These calculated values have been blurred a little, so none is exact

approximate HSE06 predicts that one F atom in place of a host O atom next to substitutional N on the O site in HfZrO4 in Pc (an ordered alloy) has a binding energy (positive if they attract) (F_O(-1) + N_O(-1) → F_O–N_O(-2)) of 0.21 eV.
approximate HSE06 gives Y on Hf's site next to Y on Hf's site in HfSiO4 in I41/amd a reaction energy gain for Y_Hf(0) + Y_Hf(0) → Y_Hf–Y_Hf(0) of -0.04 eV.
approximate HSE06 predicts that F substituting for O directly beside the V_Al defect in theta-Al2O3 (remark: v_Al(-3) may not be converged) has a binding energy with the Fermi level at mid-gap of 2.89 eV.
approximate HSE06 predicts that F on C's site next to interstitial N in 4H-SiC in P63mc (remark: F_C–N_i(+2) can rearrange into a lower defect; F_C–N_i can rearrange into a lower defect; N_i can rearrange into a lower defect) has a binding energy at E_F = the valence band's top of 0.66 eV.
approximate HSE06 gives the C_O-La_Hf complex in polar orthorhombic HfO2 (remark: the host may rearrange around C_O–La_Hf(+5); C_O–La_Hf(+5) may not be converged; the host may rearrange around C_O(+6); C_O(+6) may not be converged) a complex binding energy, C_O(+6) + La_Hf(-1) → C_O–La_Hf(+5) of 1.55 eV.
approximate HSE06 gives Sc occupying one Al site immediately neighbouring a single Ca atom replacing Al in 2H-AlN a binding energy for all-neutral constituents of -0.12 eV.
approximate HSE06 predicts that a missing As atom beside Be at an Al site in zinc-blende AlAs in F-43m has a binding energy of the complex formed via Be_Al(-1) + v_As(0) → Be_Al–v_As(-1) of 0.22 eV.
approximate HSE06 predicts that Mg on In's site next to Zr on In's site in bixbyite In2O3 in Ia-3 has a neutral-state association energy of 2.22 eV.
approximate HSE06 gives an O vacancy beside Zr replacing a La atom in hexagonal La2O3 in P-3m1 a defect-pair binding energy for Zr_La(+1) + v_O(0) → Zr_La–v_O(+1) of -0.01 eV.
approximate HSE06 predicts that C substituting for N next to a H_i interstitial in hexagonal BN has a reaction energy gain for C_N(-1) + H_i(+1) → C_N–H_i(0) of 2.71 eV.
approximate HSE06 predicts that a complex of a single As vacancy and a single Zn atom replacing Ga at nearest-neighbour separation in CuAu-type InGaAs2 (an ordered alloy) has an association energy for Zn_Ga(-1) + v_As(+1) → Zn_Ga–v_As(0) of 0.89 eV.
approximate HSE06 gives a complex of a missing tin atom and a vacant tin site in alpha-SnO (remark: the host may rearrange around v_Sn–v_Sn(-2)) a neutral complex dissociation energy of 0.61 eV.
approximate HSE06 predicts that a nearest-neighbor pair of an O interstitial and C on the Si site in silicon has a binding energy for E_F pinned at the valence band's top of 0.66 eV.
approximate HSE06 predicts that an O atom occupying a N site beside substitutional C on the N sublattice in β-Si3N4 has an energy gain upon C_N(0) + O_N(+1) → C_N–O_N(+1) of 0.4 eV.
approximate HSE06 gives a complex of Al at a site normally held by Ga and Be substituting for Ga at nearest-neighbour separation in β-Ga2O3 a binding energy (positive if they attract) (Al_Ga(0) + Be_Ga(-1) → Al_Ga–Be_Ga(-1)) of 0.05 eV.
approximate HSE06 predicts that a nearest-neighbor pair of F in place of one O atom and As replacing a Si atom in α-quartz SiO2 has an energy released by the reaction As_Si(+1) + F_O(+1) → As_Si–F_O(+2) of -0.74 eV.
approximate HSE06 gives lithium replacing a gallium atom beside indium at a gallium site in alpha-GaN a complex binding energy, In_Ga(0) + Li_Ga(+1) → In_Ga–Li_Ga(+1) of 0.05 eV.
approximate HSE06 predicts that Sn in place of one Ga atom paired with the In vacancy in crystalline InGaZnO4, with Ga and Zn ordered in rows (remark: Sn_Ga–v_In(-2) can rearrange into a lower defect; Sn_Ga–v_In can rearrange into a lower defect) has an association energy for Sn_Ga(+1) + v_In(-3) → Sn_Ga–v_In(-2) of 1.28 eV.
approximate HSE06 gives Al in place of one Zn atom paired with substitutional Cl on the Te sublattice in ZnTe in F-43m (remark: Al_Zn–Cl_Te(-2) can rearrange into a lower defect; the host may rearrange around Al_Zn–Cl_Te(-2); Al_Zn–Cl_Te can rearrange into a lower defect; the host may rearrange around Cl_Te(-1)) a charge-conserving binding energy for Al_Zn(+1) + Cl_Te(-1) + 2 e⁻ → Al_Zn–Cl_Te(-2) of 0.79 eV.
approximate HSE06 predicts that substitutional N on the O sublattice paired with N replacing an O atom in zircon, ZrSiO4 has a binding energy, neutral complex from neutral partners of 1.48 eV.
approximate HSE06 gives a complex of Si at a site normally held by Y and a single O interstitial at nearest-neighbour separation in bixbyite Y2O3 (remark: the host may rearrange around Si_Y–O_i(0)) a neutral binding energy of 4.02 eV.
approximate HSE06 predicts that one N atom in place of a host O atom adjacent to the V_O defect in m-ZrO2 (remark: the host may rearrange around N_O–v_O(+7); N_O–v_O(+7) may not be converged) has a binding energy when E_F lies at the host's own trapped hole's level of -1.04 eV.
approximate HSE06 gives Se on S's site next to Ta on Mo's site in 2H-MoS2 in P63/mmc a binding energy with pair and constituents neutral of 0.15 eV.
approximate HSE06 predicts that a complex of a beryllium atom occupying a gallium site and a V_Sb vacancy in zinc-blende GaSb (remark: v_Sb can rearrange into a lower defect) has a neutral complex dissociation energy of 1.16 eV.
approximate HSE06 gives the Cd_In-H_i complex in zinc-blende InP a binding energy (positive if they attract) (Cd_In(-1) + H_i(+1) → Cd_In–H_i(0)) of 0.67 eV.
approximate HSE06 gives a complex of F substituting for O and a missing O atom in wurtzite BeO a binding energy (positive if they attract) (F_O(-1) + v_O(0) → F_O–v_O(-1)) of 1.41 eV.
approximate HSE06 gives a complex of a Bi_Ge substitution and a P_Ge substitution in diamond-cubic Ge in Fd-3m an energy released by the reaction Bi_Ge(+1) + P_Ge(+1) → Bi_Ge–P_Ge(+2) of -0.24 eV.
approximate HSE06 predicts that one B atom in place of a host Mg atom directly beside the Na-on-Mg substitution in MgO in Fm-3m has a binding energy of the pair in charge state -1 of 0.52 eV.
approximate HSE06 predicts that Si on the C sublattice as a nearest neighbour of one P atom in place of a host C atom in diamond has a binding energy (positive if they attract) (P_C(0) + Si_C(0) + e⁻ → P_C–Si_C(-1)) of -1.12 eV.
approximate HSE06 predicts that the first-neighbour pair formed by the Si vacancy and the V_O defect in orthorhombic Si2N2O (remark: v_O–v_Si(-4) may not be converged; v_Si(-4) may not be converged; v_Si can rearrange into a lower defect) has an association energy for v_O(0) + v_Si(-4) → v_O–v_Si(-4) of 1.97 eV.